1. CoAl2Cl8 (space group C2/m): ML-r²SCAN+U+rVV10 shifted to the HSE06 gap birefringence at long wavelengths 0.06
2. Nd2S3 (space group Pnma): ML-r²SCAN shifted to the HSE06 gap birefringence at long wavelengths 0.05
3. GeRhTe (space group P2_1, monoclinic): ML-r²SCAN shifted to the HSE06 gap birefringence at long wavelengths 0.27
4. SrSi(BO3)2 (space group R-3): ML-r²SCAN shifted to the HSE06 gap birefringence at long wavelengths 0.06
5. Mg3Co2O5Cl2 (space group Imm2, orthorhombic): ML-r²SCAN+U shifted to the HSE06 gap birefringence at long wavelengths 0.15
6. Rb3SnP5Pb3S18 (space group P1, triclinic): ML-r²SCAN+rVV10 shifted to the HSE06 gap birefringence at long wavelengths 0.09
7. Cu3ZnO4 (space group I4_1/a, tetragonal): ML-r²SCAN shifted to the HSE06 gap birefringence at long wavelengths 0.26
8. Li3Zn2NbO6 (space group Pca21): ML-r²SCAN shifted to the HSE06 gap birefringence at long wavelengths 0.03
9. C19H16N2 (space group P-1, triclinic): ML-r²SCAN+rVV10 shifted to the HSE06 gap birefringence at long wavelengths 0.5
10. Na2YKCl6 (space group R3, rhombohedral): ML-r²SCAN+rVV10 shifted to the HSE06 gap birefringence at long wavelengths 0.003
11. BaSr7Y4P4O24 (space group P63/m): ML-r²SCAN shifted to the HSE06 gap birefringence at long wavelengths 0.009
12. Li2AlTlNi2O7 (space group P-1, triclinic): ML-r²SCAN+U shifted to the HSE06 gap birefringence at long wavelengths 0.27
13. AlF3 (space group P4/nmm): ML-r²SCAN shifted to the HSE06 gap birefringence at long wavelengths 0.003
14. Cs3NiO2 (space group P4/mmm, tetragonal): ML-r²SCAN+rVV10 shifted to the HSE06 gap birefringence at long wavelengths 0.06
15. Mg3Te2S (space group P3m1): ML-r²SCAN shifted to the HSE06 gap+SOC birefringence at long wavelengths 0.018
16. CsRb2At3 (space group P-3m1, trigonal): ML-r²SCAN shifted to the HSE06 gap+SOC birefringence at long wavelengths 0.0022